crystal	space group	functional	result
Ti2Co5SiB2	P4/mbm, tetragonal	ML-DFT (r2SCAN)	12 component of the elastic stiffness tensor in Voigt notation 150 GPa
Ca2Al2Te2Se3	P-3m1, trigonal	ML-r²SCAN+rVV10	me* in the ab plane 0.32 m_0